Formula	Space group	Method	Real part ε1 of the complex permittivity for 633 nm light
Zn4Au5Sn6	R3m, no. 160	ML-r2SCAN	-13
Fe3Ga	Fm-3m	ML-r2SCAN	-4
Ti5VSi4	P4/m	ML-r2SCAN	3
Ba2Ag12Ga5	R-3m, no. 166	ML-r2SCAN	-15
Zn2Mn2Ti2GeSi	P-4m2, no. 115	ML-r2SCAN	4
Ni5Ga	R32, no. 155	ML-r2SCAN	-11
ZrPt2Zn9	I41/amd, no. 141	ML-r2SCAN	-2
Ru5Rh	Amm2, no. 38	ML-r2SCAN	-1
Y5NbN6	C2/m, no. 12	ML-r2SCAN	2
CaAsGaGe2	I-4m2	ML-r2SCAN	15
Sr5NiCo4	P4/mmm, no. 123	ML-r2SCAN	-1
InGa14Ge	Amm2, no. 38	ML-r2SCAN	-48
Pr3Th9CuPd4	Pm-3m, no. 221	ML-r2SCAN	-15
CaV4Ge2PC2	R32, no. 155	ML-r2SCAN	3
Sn3BaPt2	Cmmm, no. 65	ML-r2SCAN	-3
TiIr3B4	P63/m	ML-r2SCAN	12
Ca2PtZn6	P-3m1, no. 164	ML-r2SCAN	-17
Sr3Ga4Mo7	C2/m, no. 12	ML-r2SCAN	6
BaCaAu5Al2	P4/mmm, no. 123	ML-r2SCAN	-9
Hf9Zr6Ta5C6N5	I4/mmm	ML-r2SCAN	0
Zn2Ga2Rh3Au	P3c1, no. 158	ML-r2SCAN	-5
BaMg4Fe3B2Rh3	P42/mnm, no. 136	ML-r2SCAN	-1
Al8Co7GeAs	Im-3m, no. 229	ML-r2SCAN	2
Sc2HfGa6	P6/mmm, no. 191	ML-r2SCAN	5